Estimates for ideal, clean interfaces

Within estimated r2SCAN+rVV10, P-31m Ta2N(11-2-1) on Pm-3m VTc(110) is found to have a work of separation of 4.69 J/m².
fcc rhodium(111) deposited on orthorhombic barium bromide (100) was studied in estimated r2SCAN+rVV10 (remark: this method failed a lab check: work of separation), where its work of separation equals 0.85 J/m².
Pnma PtGe(001) on I4/mmm WSi2(001) was studied in estimated r2SCAN+rVV10, where its work of separation equals 2.61 J/m².
α-Ga(001) deposited on fcc gold(111) was studied in estimated r2SCAN+rVV10, where its work of separation equals 1.77 J/m².
tetragonal pentatungsten trisilicide (110) deposited on WC-type molybdenum phosphide (0001) was studied in estimated r2SCAN+rVV10, where its work of separation equals 4.97 J/m².
orthorhombic platinum monogermanide (001) deposited on trigonal lanthanum oxide (01-11) was studied in estimated r2SCAN+rVV10 (remark: this method failed a lab check: work of separation), where its work of separation equals 1.11 J/m².
L12 CuAu3(100) deposited on cubic MgAu(100) was studied in estimated r2SCAN+rVV10, where its work of separation equals 2.72 J/m².
hexagonal tungsten mononitride (10-10) deposited on hexagonal zinc oxide (10-10) was studied in estimated r2SCAN+rVV10 (remark: this method failed a lab check: work of separation), where its work of separation equals 1.35 J/m².
Within estimated r2SCAN+rVV10, cubic lanthanum monotelluride (100) deposited on D8m pentavanadium trisilicide (100) is found to have a work of separation of 2.36 J/m².
Within estimated r2SCAN+rVV10, the ditantalum boride (101)/titanium nitride (001) interface (remark: this method has passed no lab check, and failed one on pairs that react) is found to have a work of separation of 3.57 J/m².
MAX-phase Ti2AlN(0001) deposited on tetragonal RbAgO(101) was studied in estimated r2SCAN+rVV10 (remark: this method failed a lab check: work of separation), where its work of separation equals 2.9 J/m².
cubic PdCu3(111) deposited on B2 TiRe(111) was studied in estimated r2SCAN+rVV10, where its work of separation equals 3.93 J/m².
fcc cobalt(111) deposited on trigonal Ti3O(0001) was studied in estimated r2SCAN+rVV10, where its work of separation equals 5.32 J/m².
NaCl-type terbium monotelluride (100) deposited on cubic vanadium dihydride (111) was studied in estimated r2SCAN+rVV10, where its work of separation equals 1.03 J/m².
cubic BaMoO3(110) deposited on cubic TiW(111) [bcc (111)] was studied in estimated r2SCAN+rVV10, where its work of separation equals 3.3 J/m².
Within estimated r2SCAN+rVV10, Nb(110) on CaWO4(112) (scheelite structure) (remark: this method failed a lab check: a work of adhesion's change between two substrates) is found to have a work of separation of 1.53 J/m².
Pm-3m VTc(111) on Cmcm DyCl3(010) was studied in estimated r2SCAN+rVV10 (remark: this method failed a lab check: work of separation), where its work of separation equals 1.16 J/m².
hexagonal niobium gallium carbide (10-10) deposited on cubic Ba3SnO(110) was studied in estimated r2SCAN+rVV10, where its work of separation equals 1.01 J/m².
Within estimated r2SCAN+rVV10, cubic iridium(100) deposited on hexagonal sodium antimonide (10-10) (remark: this method failed a lab check: work of separation) is found to have a work of separation of 1.83 J/m².
Within estimated r2SCAN+rVV10, P63/mmc Hf2S(0001) on Pm-3m YbIn(110) is found to have a work of separation of 2.71 J/m².
Within estimated r2SCAN+rVV10, hexagonal tantalum disilicide (10-11) deposited on tetragonal pentaniobium trisilicide (110) is found to have a work of separation of 3.97 J/m².
Amm2 KNbO3(010) on Fm-3m HgF2(110) was studied in estimated r2SCAN+rVV10, where its work of separation equals 1.62 J/m².
Pm-3m NdCd(110) on P63/mmc La(0001) was studied in estimated r2SCAN+rVV10, where its work of separation equals 1.83 J/m².
Within estimated r2SCAN+rVV10, A15 Nb3Au(110) deposited on cubic ruthenium aluminide (110) is found to have a work of separation of 4.87 J/m².